Surrogate-model predictions

ML-predicted HSE run on β-Ga2O3, vanadium at an interstitial site paired with F at an interstitial site (remark: shallow levels aren't counted) finished: (0/1+) defect level above the top of the valence band = 3.58 eV
ML-predicted HSE06 run on SiGe, ordered as zinc blende (the real alloy is random), Ga-on-Si substitution paired with Cu substituting for Si at nearest-neighbour distance finished: binding energy (attraction positive) for Cu_Si(-2) + Ga_Si(-1) → Cu_Si–Ga_Si(-3) = -0.47 eV
ML-predicted HSE06 run on CaF2 (space group Fm-3m), complex of substitutional B on the Ca sublattice and Ta in place of one Ca atom finished: fixed-charge binding energy for B_Ca(+1) + Ta_Ca(+2) → B_Ca–Ta_Ca(+3) = 0.2 eV
ML-estimated HSE06 run on zinc-blende ZnS (space group F-43m), substitutional In on the Zn site paired with Ge occupying one Zn site at nearest-neighbour distance (remark: shallow levels aren't counted) finished: E(+3/+1) − E_VBM = 1.28 eV
ML-r2SCAN run on ZrO2 (space group P21/c), Cr in interstitial configuration in charge state +1, monoclinic finished: activation energy for migration = 2.64 eV
ML-estimated r2SCAN run on NiSi (space group Pnma), magnesium migration by the vacancy mechanism, orthorhombic, on Si's site, paired with a vacancy of Si finished: migration energy = 1.95 eV
ML-r2SCAN run on 4H-SiC, Ni substituting Si and migrating via a Si vacancy in charge state -1 finished: long-range migration barrier = 3.31 eV
ML-estimated HSE06 run on monoclinic HfO2, first-neighbour pair formed by O at a site normally held by Hf and Ba at a site normally held by Hf (remark: shallow levels aren't counted) finished: -3/-4 thermodynamic level below the CBM = 1.88 eV
ML-predicted HSE06 run on hexagonal La2O3 (space group P-3m1), complex of a Br_O substitution and Y on the La site finished: binding energy (positive if they attract) (Br_O(+1) + Y_La(0) → Br_O–Y_La(+1)) = 0.37 eV
ML-HSE06 run on bulk hexagonal BN, Al on B's site next to Ta on B's site (remark: shallow levels aren't counted) finished: -1/-2 level relative to the VBM = 5.07 eV
ML-HSE06 run on zinc-blende AlAs, interstitial Ca with charge +2 finished: migration energy = 1.5 eV
estimated HSE06 run on beta-Si3N4 (space group P63/m), one Re atom in place of a host Si atom with a single Sb atom replacing Si as its nearest neighbour finished: stabilization energy of the pair in Re_Si(0) + Sb_Si(+1) → Re_Si–Sb_Si(+1) = 0.27 eV